Rough figures, taken from calculations and perturbed at random

{"compound": "HfSiO4", "space_group": "I41/amd", "system": "N on O's site next to P on Si's site", "method": "approximate HSE06", "remark": "N_O–P_Si(+6) may not be converged; N_O–P_Si(+5) may not be converged; the host may rearrange around N_O–P_Si(+6)", "E(+6/+5) - E_VBM [eV]": -0.03}
{"compound": "rhombohedral LaAlO3", "space_group": "R-3c", "system": "Mg on Al's site next to Si on Al's site", "method": "approximate HSE06", "E(+1/0) - E_VBM [eV]": 0.73}
{"compound": "h-BN", "system": "C_{B}-H_{i} pair", "method": "approximate HSE06", "E(+2/0) - E_VBM [eV]": 1.43}
{"compound": "α-quartz O2Si", "space_group": "P3221", "system": "C_{Si}-S_{O} pair", "method": "approximate HSE06", "remark": "C_Si–S_O can rearrange into a lower defect", "acceptor ionization energy (0/−1) [eV]": 6.88}
{"compound": "beta-Ga2O3", "space_group": "C2/m", "system": "N on O's site next to Zr on Ga's site", "method": "approximate HSE06", "E(+1/0) - E_VBM [eV]": 1.82}
{"compound": "wurtzite AlN", "space_group": "P63mc", "system": "C on N's site next to Zr on Al's site", "method": "approximate HSE06", "acceptor ionization energy (0/−1) [eV]": 5.8}
{"compound": "α-Al2O3", "space_group": "R-3c", "system": "V_{O}-H_{i} pair", "method": "approximate HSE06", "E(−1/−3) - E_VBM [eV]": 7.82}
{"compound": "hexagonal La2O3", "space_group": "P-3m1", "system": "F_{O}-Hf_{La} pair", "method": "approximate HSE06", "E(+1/−1) - E_VBM [eV]": 4.66}
{"compound": "HfO4Zr", "space_group": "Pc", "system": "Mg_{Hf}-H_{i} pair, ordered alloy", "method": "approximate HSE06", "E(−1/−3) - E_VBM [eV]": 4.92}
{"compound": "diamond cubic Si", "space_group": "Fd-3m", "system": "C_{i} center", "method": "approximate HSE06", "acceptor ionization energy (0/−1) [eV]": 1.15}
{"compound": "wurtzite GaN", "space_group": "P63mc", "system": "C on N's site next to interstitial F", "method": "approximate HSE06", "remark": "C_N–F_i can rearrange into a lower defect", "E(0/−2) - E_VBM [eV]": 2.01}
{"compound": "beta-N4Si3", "system": "Mg_{Si}-H_{i} pair", "method": "approximate HSE06", "E(−1/−3) - E_VBM [eV]": 4.54}